Estimated by a model fitted to DFT

| Compound | Theory | Remark | Result |
|---|---|---|---|
| P63mc Ru7B3(0001) on Pm-3n Nb3Pt(111) | surrogate r2SCAN+rVV10 | - | work of interfacial separation 6.1 J/m2 |
| IrO2(100)/HfMo2(100) stack | surrogate r2SCAN+rVV10 | - | work of interfacial separation 6.2 J/m2 |
| Pt2Ge(10-10)/hexagonal CdS(11-20) stack | surrogate r2SCAN+rVV10 | this method failed a lab check: work of separation | work of interfacial separation 1.2 J/m2 |
| Rh(100)/CaAg(001) stack | surrogate r2SCAN+rVV10 | - | work of interfacial separation 3.3 J/m2 |
| NaCl(110)/KLaTe2(10-14) stack | surrogate r2SCAN+rVV10 | - | work of interfacial separation 0.3 J/m2 |
| Zr2Si(101)/SrAs(10-10) stack | surrogate r2SCAN+rVV10 | this method failed a lab check: work of separation | work of interfacial separation 1.8 J/m2 |
| Al(111)/AlInAs2(001) [zincblende (100)] stack | surrogate r2SCAN+rVV10 | this method failed a lab check: work of separation | work of interfacial separation 0.9 J/m2 |
| BaZnF4(010)/LaInO3(001) stack | surrogate r2SCAN+rVV10 | - | work of interfacial separation 1.1 J/m2 |
| ZrSi(001)/MoGe2(001) stack | surrogate r2SCAN+rVV10 | - | work of interfacial separation 2.8 J/m2 |
| NiS(10-11)/Al(111) stack | surrogate r2SCAN+rVV10 | - | work of interfacial separation 2 J/m2 |
| RbIO3(11-20)/La2O2Te(103) stack | surrogate r2SCAN+rVV10 | - | work of interfacial separation 0.7 J/m2 |
| PtCoO2(01-12)/Mo3Ge(110) stack | surrogate r2SCAN+rVV10 | - | work of interfacial separation 3.3 J/m2 |
| rhombohedral BaTiO3(11-20)/Ba2ZnN2(001) stack | surrogate r2SCAN+rVV10 | - | work of interfacial separation 0.9 J/m2 |
| Mo(111)/TaB(010) stack | surrogate r2SCAN+rVV10 | - | work of interfacial separation 5.4 J/m2 |
| Nb5Te4(100)/Mo3Te4(10-11) stack | surrogate r2SCAN+rVV10 | - | work of interfacial separation 0.3 J/m2 |
| Pnma PdSi(101) on P212121 GeF2(011) | surrogate r2SCAN+rVV10 | this method failed a lab check: work of separation | work of interfacial separation 0.6 J/m2 |
| Cmcm YGe(010) on Pm-3m ThRh3(100) | surrogate r2SCAN+rVV10 | - | work of interfacial separation 5.4 J/m2 |
| AlAs(110)/RuGa2(001) stack | surrogate r2SCAN+rVV10 | - | work of interfacial separation 1.6 J/m2 |
| Pm-3n V3Sb(110) on Fm-3m PbSe(110) | surrogate r2SCAN+rVV10 | this method failed a lab check: work of separation | work of interfacial separation 2.7 J/m2 |
| tetragonal MoO2(101)/TiO2(101) (I41/amd) stack | surrogate r2SCAN+rVV10 | this method failed a lab check: work of separation | work of interfacial separation 1.7 J/m2 |
| I4/mcm Fe2B(001) on I222 Ag2BaSnS4(001) | surrogate r2SCAN+rVV10 | this method failed a lab check: work of separation | work of interfacial separation 2.1 J/m2 |
| P42/nmc ZrO2(001) on R3c BaB2O4(11-20) | surrogate r2SCAN+rVV10 | - | work of interfacial separation 1.2 J/m2 |
| CuAlS2(101)/Pb2ZrTiO6(100) [perovskite (110)] stack | surrogate r2SCAN+rVV10 | - | work of interfacial separation 1.1 J/m2 |
| V(110) on MoO3(100) (molybdite structure) | surrogate r2SCAN+rVV10 | this method failed a lab check: a work of adhesion's change between two substrates | work of separation (WoS) 4.1 J/m2 |
| WC(11-20)/cubic TaN(100) stack | surrogate r2SCAN+rVV10 | - | work of interfacial separation 3.7 J/m2 |
| Cd(10-10)/MgGeAs2(100) stack | surrogate r2SCAN+rVV10 | this method failed a lab check: work of separation | work of interfacial separation 1 J/m2 |
| Cu15Si4(110)/Si3Ge(112) [diamond structure (110)] stack | surrogate r2SCAN+rVV10 | this method failed a lab check: work of separation | work of interfacial separation 2.5 J/m2 |
| I4/mcm TiSb2(101) on Fm-3m Yb(100) | surrogate r2SCAN+rVV10 | - | work of interfacial separation 1.8 J/m2 |
| Nb3Au(110)/Cu2GeTe3(010) stack | surrogate r2SCAN+rVV10 | - | work of interfacial separation 2.8 J/m2 |
| Rh(111) on Si-ended W5Si3(110) (W5Si3 structure) | surrogate r2SCAN+rVV10 | this method has passed no lab check, and failed one on pairs that react | work of separation (WoS) 4.7 J/m2 |
| PdGa(110)/SrTiO3(110) stack | surrogate r2SCAN+rVV10 | this method failed a lab check: work of separation | work of interfacial separation 1.3 J/m2 |
| W5Si3(100)/K2PtCl6(100) stack | surrogate r2SCAN+rVV10 | this method failed a lab check: work of separation | work of interfacial separation 1 J/m2 |